Machine-learning estimates, not calculations

[estimated hybrid DFT (HSE06)] m-hafnium oxide, rhenium atom occupying a hafnium lattice site complexed with a tantalum atom occupying a hafnium lattice site (Re_Hf–Ta_Hf): binding energy of the complex (Re_Hf (q = 0) + Ta_Hf (q = 0) -> (Re_Hf-Ta_Hf) (q = 0), positive means attraction) = 0.22 eV
[surrogate hybrid DFT (HSE06)] hafnium silicate (#141), iron atom occupying a silicon lattice site complexed with a nickel atom occupying a hafnium lattice site (Fe_Si–Ni_Hf) (remark: shallow levels aren't counted): (+1/+2) defect level above the top of the valence band = 0.32 eV
[estimated hybrid DFT (HSE06)] c-silicon, substitutional manganese dopant complexed with a chlorine interstitial (Mn_Si–Clᵢ) (remark: shallow levels aren't counted): (+1/+2) defect level above the top of the valence band = 0.11 eV
[ML-estimated DFT (r2SCAN)] ZnTe (F-43m), Fe migration by the interstitial mechanism, zinc-blende, charge +2: migration barrier = 0.58 eV